{"compound": "Nb2Mn3Fe intermetallic", "space_group": "#166", "system": "V_Fe× center, at the Fe-rich extreme", "method": "ML-r2SCAN", "defect formation energy [eV]": 2.52}
{"compound": "MgTa2O4 (magnesium tantalum oxide)", "space_group": "#58", "system": "V_O× center, at the O-rich extreme", "method": "ML-r2SCAN+U", "defect formation energy [eV]": 6.01}
{"compound": "Y4Mg3Ir", "space_group": "P4/mmm", "system": "neutral Ir vacancy, Ir-rich", "method": "ML-r2SCAN", "defect formation energy [eV]": 2.26}
{"compound": "ordered MgGe0.5Si0.5P2", "space_group": "#82", "system": "V_P× center, at the P-rich extreme", "method": "ML-r2SCAN", "defect formation energy [eV]": 2.87}